Estimated by a model fitted to DFT

We ran surrogate r²SCAN+rVV10 on hexagonal HfB₂(10-11) grown on cubic HfRu(110) and found that its work of separation is 4.83 J/m².
When orthorhombic SrNbO₃(010) grown on orthorhombic InGaN₂(100) [wurtzite (11-20)] is calculated with surrogate r²SCAN+rVV10 (remark: this method failed a lab check: work of separation), the work of separation is 2.66 J/m².
We ran surrogate r²SCAN+rVV10 on P42/mnm IrO2(101) on P63/mmc Zn(0001) and found that its work of separation is 1.93 J/m².
When hexagonal WC(10-10) grown on rhombohedral LiCoO₂(0001) is calculated with surrogate r²SCAN+rVV10 (remark: this method failed a lab check: work of separation), the work of separation is 1.05 J/m².
When Fm-3m Pt(110) on P4/nmm ZrSiS(001) is calculated with surrogate r²SCAN+rVV10, the work of separation is 2.03 J/m².
We ran surrogate r²SCAN+rVV10 on monoclinic HfSe₃(001) grown on cubic Ho₂O₃(110) and found that its work of separation is 0.49 J/m².
We ran surrogate r²SCAN+rVV10 on cubic LaS(100) grown on hexagonal Tm(10-10) and found that its work of separation is 1.4 J/m².
We ran surrogate r²SCAN+rVV10 on tetragonal InBi(001) grown on cubic YH₂(110) and found that its work of separation is 1.2 J/m².